Estimates, from a fitted model

ScCo5? ML-estimated formation enthalpy is -0.23 eV per atom.
The ML-estimated formation enthalpy characteristic of Ti2Mn2.88Ag0.12 (P4/nmm, tetragonal) is -0.18 eV/atom.
The ML-estimated enthalpy of formation from the elements of TeBr4 (tellurium tetrabromide) (room temperature) is -0.41 eV/atom.
The room-temperature ML-estimated formation enthalpy of Sn3Mo is -0.03 eV per atom.